Values estimated by a neural network for materials that may not exist (not first-principles results).

With ML-r2SCAN with HSE06's shift, we obtain for a-B–Si–O–N (32.1 at.% B, 11.3 at.% Si, 28.3 at.% O and 28.3 at.% N) (remark: a learned potential made the glass; this method failed a lab check) a predicted Tauc gap of 4.9 eV.